Machine-learning estimates, not calculations

At the ML-predicted HSE06 level, F substituting for O adjacent to As substituting for Hf in monoclinic HfO2 (space group P21/c) shows a binding energy Eb (positive if bound) for (As_Hf–F_O)^{••} formed from As_Hf^{•} + F_O^{•} of 0.02 eV.

According to estimated HSE06, interstitial Mn adjacent to interstitial Mn in 4H-SiC (space group P63mc) has a binding energy Eb (positive if bound) for (Mn_i–Mn_i)^{×} formed from Mn_i^{×} + Mn_i^{×} of 1.22 eV.

According to ML-HSE06, interstitial Li adjacent to interstitial Al in α-Al2O3 has a binding energy Eb (positive if bound) for (Al_i–Li_i)^{••••} formed from Al_i^{•••} + Li_i^{•} of -0.95 eV.

At the surrogate HSE06 level, interstitial Al (Al_i) diffusion in tetragonal ZrO2 (1+ charge state) shows a migration barrier of 1.8 eV.